{"formula": "ReRu deposited on a-SiO2", "xc": "ML-r²SCAN", "remark": "a learned potential made the glass; this method failed a lab check", "effective metal work function [eV]": 4.30}
{"formula": "Fe3Sn deposited on a-ZrO2, with 4.5 interfacial O atoms per nm²", "xc": "ML-r²SCAN", "remark": "a learned potential made the glass; this method failed a lab check", "effective metal work function [eV]": 4.70}
{"formula": "crystalline W3TcC4 on amorphous Al2O3", "xc": "ML-r²SCAN", "remark": "a learned potential made the glass; this method failed a lab check", "effective metal work function [eV]": 4.26}
{"formula": "CdAl deposited on a-Al2O3", "xc": "ML-r²SCAN", "remark": "a learned potential made the glass; this method failed a lab check", "effective metal work function [eV]": 3.68}
{"formula": "V3Hf deposited on a-SiO2", "xc": "ML-r²SCAN", "remark": "a learned potential made the glass; this method failed a lab check", "effective metal work function [eV]": 3.73}
{"formula": "Ir3Rh deposited on a-SiO2", "xc": "ML-r²SCAN", "remark": "a learned potential made the glass; this method failed a lab check", "effective metal work function [eV]": 4.80}
{"formula": "crystalline W3Si deposited on a-Al2O3, with 2 interfacial O atoms per nm²", "xc": "ML-r²SCAN", "remark": "a learned potential made the glass; this method failed a lab check", "effective metal work function [eV]": 4.46}
{"formula": "crystalline CuZn deposited on a-ZrO2", "xc": "ML-r²SCAN", "remark": "a learned potential made the glass; this method failed a lab check", "effective metal work function [eV]": 4.05}
{"formula": "crystalline Ta3ZrN4 on amorphous SiO2", "xc": "ML-r²SCAN", "remark": "a learned potential made the glass; this method failed a lab check", "effective metal work function [eV]": 4.61}
{"formula": "Nb3Al deposited on a-HfSiO4", "xc": "ML-r²SCAN", "remark": "a learned potential made the glass; this method failed a lab check", "effective metal work function [eV]": 4.05}
{"formula": "crystalline AlN deposited on a-HfSiO4", "xc": "ML-r²SCAN", "remark": "a learned potential made the glass; this method failed a lab check", "effective metal work function [eV]": 4.09}
{"formula": "crystalline Nb3Re deposited on a-ZrO2, with 7 interfacial O atoms per nm²", "xc": "ML-r²SCAN", "remark": "a learned potential made the glass; this method failed a lab check", "effective metal work function [eV]": 4.00}
{"formula": "SrNi3 deposited on a-ZrO2", "xc": "ML-r²SCAN", "remark": "a learned potential made the glass; this method failed a lab check", "effective metal work function [eV]": 3.61}
{"formula": "Ca3Ru deposited on a-ZrO2", "xc": "ML-r²SCAN", "remark": "a learned potential made the glass; this method failed a lab check", "effective metal work function [eV]": 3.55}
{"formula": "Sr3Rh deposited on a-HfO2", "xc": "ML-r²SCAN", "remark": "a learned potential made the glass; this method failed a lab check", "effective metal work function [eV]": 3.23}
{"formula": "CoSn deposited on a-HfO2", "xc": "ML-r²SCAN", "remark": "a learned potential made the glass; this method failed a lab check", "effective metal work function [eV]": 4.35}
{"formula": "crystalline Cr3Be deposited on a-Al2O3, with 7 interfacial O atoms per nm²", "xc": "ML-r²SCAN", "remark": "a learned potential made the glass; this method failed a lab check", "effective metal work function [eV]": 5.03}
{"formula": "AlRu deposited on a-Al2O3", "xc": "ML-r²SCAN", "remark": "a learned potential made the glass; this method failed a lab check", "effective metal work function [eV]": 3.94}
{"formula": "Pt3Be deposited on a-ZrO2", "xc": "ML-r²SCAN", "remark": "a learned potential made the glass; this method failed a lab check", "effective metal work function [eV]": 4.91}
{"formula": "Mg3Mo deposited on a-SiO2", "xc": "ML-r²SCAN", "remark": "a learned potential made the glass; this method failed a lab check", "effective metal work function [eV]": 3.36}
{"formula": "largely disordered Zr3Pt deposited on a-ZrO2, with 4.5 interfacial O atoms per nm²", "xc": "ML-r²SCAN", "remark": "a learned potential made the glass; this method failed a lab check", "effective metal work function [eV]": 3.57}
{"formula": "FeW deposited on a-HfO2", "xc": "ML-r²SCAN", "remark": "a learned potential made the glass; this method failed a lab check", "effective metal work function [eV]": 4.02}
{"formula": "Ru3Ni deposited on a-ZrO2", "xc": "ML-r²SCAN", "remark": "a learned potential made the glass; this method failed a lab check", "effective metal work function [eV]": 4.47}
{"formula": "BaNb deposited on a-ZrO2", "xc": "ML-r²SCAN", "remark": "a learned potential made the glass; this method failed a lab check", "effective metal work function [eV]": 3.53}